Values estimated by a neural network for possibly hypothetical materials:

Al1 Ga2 La1 Ru4 (R-3m)
functional: ML-r2SCAN meta-GGA
intensity reflection coefficient at 650 nm: 58.3 %

In11 La1 Pt1 (C2/m)
functional: ML-r2SCAN meta-GGA
imaginary dielectric function ε2 (interband only) at 2 eV: 25.5